TiN contact to Si (100), with Bi segregated at the interface by ML-r2SCAN with HSE06 band edges (remark: this method failed a lab check) → n-SBH 0.48 eV
Mn7Fe16O32 in P-1 by ML-r2SCAN+U and HSE06 → electronic part of the relative permittivity (ε_el) 5.39
YC₆N₉ in #12 by ML-r2SCAN → electron effective mass 1.39 mₑ
V₃Si contact to AlGaAs₂ (110) by ML-r2SCAN → interface energy E_int 1.10 J/m2
CsAg5Te3 in P42/mnm, Sr on Ag's site by ML-HSE06 (remark: further charges may be stable) → trap level E_t − E_v (+/0) 0.49 eV
IrMg₄Y₉ in #194 by ML-r2SCAN → ω_p 1.43 eV
Hg₁₅Te₆Se₄I₁₀ in #91 by ML-HSE06 → estimated electronic band gap 1.71 eV
InAlO3 in P63/mmc, Ge on In's site by ML-HSE06 (remark: further charges may be stable) → trap level E_t − E_v (+/0) 3.90 eV
B₁₂P₆Pb₂SeBr₁₁ in #2, (0 1 1̄) face by ML-r2SCAN+rVV10 → E_surf 0.17 J/m2
Hf3W on amorphous ZrO2 by ML-r2SCAN (remark: a learned potential made the glass) → rigid work of separation 4.31 J/m2
AgYSiS₄ in #11, (1 0 2̄) face by ML-r2SCAN+D4 → E_surf 0.36 J/m2
EuGa₂H₈ in #60, (0 1 0) face by ML-r2SCAN → E_surf 0.20 J/m2